Read every value below as a machine-learned estimate of what the stated method would give, not as a calculation or measurement. Some random noise has been added.

The ML-predicted HSE06 binding energy for Ti on the Ge sublattice and the F_i defect on neighbouring sites in germanium (remark: all defects neutral) is 1.95 eV.
The ML-predicted HSE06 number for the binding energy of the 1NN complex of Bi on the Si sublattice with the Pt interstitial in SiGe (remark: all defects neutral) is 0.5 eV.
The ML-predicted HSE06 functional places the pair binding energy (neutral charge states, negative if unbound) for the Mn_Si substitutional defect and substitutional Cd in adjacent positions in the silicon lattice at 0.20 eV.
For Ge with a single Zn interstitial sitting right next to substitutional Sr on the Ge site (remark: all defects neutral), the ML-predicted HSE06 binding energy is 2.8 eV.
Method: ML-predicted HSE06; property: neutral complex binding energy; structure: the 1NN complex of interstitial Nb with an extra Ni atom between lattice sites in SiGe; value: about 1.05 eV.
For a system consisting of P occupying one Si site as a nearest neighbour of one Mn atom in place of a host Si atom in Si, the ML-predicted HSE06 defect-pair binding energy (all species neutral, positive for attraction) is 2.2 eV.
With exchange and correlation described by ML-predicted HSE06, the binding energy (neutral pair relative to its separate neutral parts, positive if bound) for the Ag-on-Ge substitution directly beside one Cd atom in place of a host Ge atom in germanium is about 0.69 eV.
Using ML-predicted HSE06, we find that the neutral-pair binding energy for a defect pair in germanium with Na at an interstitial site next to substitutional Sr on the Ge site is about 1.8 eV.
